## ThCuMnTe3 [Cmcm]
ML-r2SCAN+rVV10 results
centroid of the phonon DOS: 109 cm^-1

## Bi2OS2 [Cmc21]
ML-r²SCAN results
centroid of the phonon DOS: 177 cm^-1

## AgPN2 [I-42d]
ML-r2SCAN+rVV10 results
centroid of the phonon DOS: 474 cm^-1

## YCuMnSb3 [Cmcm]
ML-r2SCAN+rVV10 results
centroid of the phonon DOS: 122 cm^-1

## La2MgSiO6 [R-3]
ML-r²SCAN results
centroid of the phonon DOS: 378 cm^-1

## BaCuBS3 [C2/m]
ML-r²SCAN results
centroid of the phonon DOS: 262 cm^-1

## La6Y3Cu4Ge12Ir4 [P4/nmm]
ML-r²SCAN results
centroid of the phonon DOS: 137 cm^-1

## Ba2SnSbO6 [Fm-3m]
ML-r²SCAN results
centroid of the phonon DOS: 261 cm^-1

## CaCu2S2 [P-3m1]
ML-r2SCAN+rVV10 results
centroid of the phonon DOS: 177 cm^-1

## La4Si7Sb2Ir3Pd2 [R3m]
ML-r²SCAN results
centroid of the phonon DOS: 181 cm^-1

## silicon ditelluride [I-42d]
ML-r2SCAN+rVV10 results
centroid of the phonon DOS: 169 cm^-1

## Na4(MnO4)(OH) [Pnma]
ML-r²SCAN results
centroid of the phonon DOS: 442 cm^-1

## Cs2CdI2Cl2 [I4/mmm]
ML-r2SCAN+rVV10 results
centroid of the phonon DOS: 89 cm^-1

## CoFeAlSe4 [P-6m2]
ML-r2SCAN+rVV10 results
centroid of the phonon DOS: 177 cm^-1

## Hf6Ti16Si7 [P-31m]
ML-r²SCAN results
centroid of the phonon DOS: 218 cm^-1

## NiMnScSe4 [Imma]
ML-r²SCAN results
centroid of the phonon DOS: 154 cm^-1